Estimates, from a fitted model

Columns: ML-estimated band gap [eV]; ML-estimated characteristic Debye temperature [K]
MnSrSO is 2.37 290
BiCs₃S₃ is 2.43 130
DyYbSe₃ is 1.40 210
BaGa4Ge2In2Te6 is 0.81 190
Nd₂In₄S₉ (space group P2₁/m) is 1.55 270
SnIn₄Se₇ is 1.76 180
Cd₃Te₂MnO₁₀ is 2.44 380
WS₁.₉O₀.₁ is 2.07 260
RbGaSn2Se0.1S5.9 is 2.66 220
CsSnPS5 is 2.69 190
Ag6AsS5Br is 1.39 170
Cd₀.₅Ba₀.₅ErAgS₃ is 2.28 240
Rb₂Bi₀.₁₂Sn₁.₈₈Hg₃S₈ is 2.37 160
SnCs₂Br₃Cl₃ is 3.52 120
Ga₂SrBa₂P₄ is 1.25 280
BaFe₀.₇₂Mn₀.₂₈O₂.₆₂ is 1.59 380